Estimated by a model fitted to DFT

{"formula": "Ca(111) on ZnO(10−10) (wurtzite structure)", "xc": "ML-estimated r2SCAN+rVV10", "remark": "this method failed a lab check: a work of adhesion's change between two substrates", "work of separation [J/m²]": 1.8}
{"formula": "La (111) in contact with In2O3 (0001) (corundum structure)", "xc": "ML-estimated r2SCAN+rVV10", "remark": "this method failed a lab check: a work of adhesion's change between two substrates", "work of separation [J/m²]": 3.1}
{"formula": "ZrRu (100)/ZrAl3 (101) interface", "xc": "ML-estimated r2SCAN+rVV10", "work of separation [J/m²]": 4.9}
{"formula": "TaB (001)/HfC (100) interface", "xc": "ML-estimated r2SCAN+rVV10", "work of separation [J/m²]": 3}
{"formula": "ZrGe (001)/Ba2HfS4 (110) interface", "xc": "ML-estimated r2SCAN+rVV10", "remark": "this method failed a lab check: work of separation", "work of separation [J/m²]": 1}
{"formula": "cubic C (111)/Ge4As2Te7 (0001) interface", "xc": "ML-estimated r2SCAN+rVV10", "work of separation [J/m²]": 0.8}
{"formula": "YGe3 (001)/Y3Ge5 (011) interface", "xc": "ML-estimated r2SCAN+rVV10", "work of separation [J/m²]": 1.7}
{"formula": "Pd3Sn (111)/TiAl (110) interface", "xc": "ML-estimated r2SCAN+rVV10", "work of separation [J/m²]": 3.2}
{"formula": "Ba(110) on HfGeO4(001) (scheelite structure)", "xc": "ML-estimated r2SCAN+rVV10", "remark": "this method failed a lab check: a work of adhesion's change between two substrates", "work of separation [J/m²]": 2.5}
{"formula": "FePd (001)/CoPt (100) interface", "xc": "ML-estimated r2SCAN+rVV10", "work of separation [J/m²]": 5.4}
{"formula": "Ru (0001)/Ni3C (11-23) interface", "xc": "ML-estimated r2SCAN+rVV10", "work of separation [J/m²]": 4.8}
{"formula": "CuPd(110) on TiB(210) (FeB structure)", "xc": "ML-estimated r2SCAN+rVV10", "remark": "this method has passed no lab check, and failed one on pairs that react", "work of separation [J/m²]": 4.1}
{"formula": "Nb3Te4 (10-10)/SiB3 (010) interface", "xc": "ML-estimated r2SCAN+rVV10", "remark": "this method failed a lab check: work of separation", "work of separation [J/m²]": 1.6}
{"formula": "AuSn4 (001)/Mo3Ga (100) interface", "xc": "ML-estimated r2SCAN+rVV10", "work of separation [J/m²]": 3}
{"formula": "MgAg (110)/RbHoSe2 (10-14) interface", "xc": "ML-estimated r2SCAN+rVV10", "remark": "this method failed a lab check: work of separation", "work of separation [J/m²]": 0.8}
{"formula": "CdF2 (110)/ZnO (11-20) interface", "xc": "ML-estimated r2SCAN+rVV10", "work of separation [J/m²]": 1}
{"formula": "Ni (111) in contact with GaN (11−20) (wurtzite structure)", "xc": "ML-estimated r2SCAN+rVV10", "remark": "this method failed its lab check", "work of separation [J/m²]": 2.4}
{"formula": "R-3m SrZrN2(10-14) on Fm-3m Li2S(110)", "xc": "ML-estimated r2SCAN+rVV10", "work of separation [J/m²]": 0.6}
{"formula": "V3S (101)/Nb2O5 (001) interface", "xc": "ML-estimated r2SCAN+rVV10", "remark": "this method failed a lab check: work of separation", "work of separation [J/m²]": 2.2}
{"formula": "Pnma Co2Si(101) on Cmcm Nb2B3(010)", "xc": "ML-estimated r2SCAN+rVV10", "work of separation [J/m²]": 5}
{"formula": "Cr2AlC (0001)/Mo3Ga (110) interface", "xc": "ML-estimated r2SCAN+rVV10", "work of separation [J/m²]": 5.1}
{"formula": "BiTaO4 (010)/MgAl2O4 (111) interface", "xc": "ML-estimated r2SCAN+rVV10", "work of separation [J/m²]": 2.4}
{"formula": "Hf3Si2 (110)/Na (110) interface", "xc": "ML-estimated r2SCAN+rVV10", "work of separation [J/m²]": 1.5}
{"formula": "InS (101)/Li2PdO2 (001) interface", "xc": "ML-estimated r2SCAN+rVV10", "work of separation [J/m²]": 0.5}
{"formula": "KH (100)/tetragonal GeO2 (100) interface", "xc": "ML-estimated r2SCAN+rVV10", "work of separation [J/m²]": 0.5}
{"formula": "Bi (01-12)/Cr3Si (110) interface", "xc": "ML-estimated r2SCAN+rVV10", "work of separation [J/m²]": 3.2}
{"formula": "NbIr (100)/ZnSnO3 (11-20) interface", "xc": "ML-estimated r2SCAN+rVV10", "remark": "this method failed a lab check: work of separation", "work of separation [J/m²]": 3.5}
{"formula": "Co2MnSn (110)/PdAs2 (110) interface", "xc": "ML-estimated r2SCAN+rVV10", "work of separation [J/m²]": 2.7}
{"formula": "Pm-3m LaSn3(100) on Pm-3n Nb3Sn(100)", "xc": "ML-estimated r2SCAN+rVV10", "work of separation [J/m²]": 2.7}
{"formula": "LuN (100)/LaRhO3 (110) interface", "xc": "ML-estimated r2SCAN+rVV10", "work of separation [J/m²]": 2}
{"formula": "Mg2Ge (111)/SnO (001) interface", "xc": "ML-estimated r2SCAN+rVV10", "work of separation [J/m²]": 0.5}
{"formula": "Fm-3m Cu(110) on P63/mmc Tl(0001)", "xc": "ML-estimated r2SCAN+rVV10", "work of separation [J/m²]": 1.8}